a-Se₇₃Te₂₇ by an ML model of a learned potential => mass density ρ_m 4.67 g/cm^3
a-SiTaOxNy (Si:Ta = 81:19, O:N = 74:26) by an ML model of a learned potential => mass density ρ_m 3.54 g/cm^3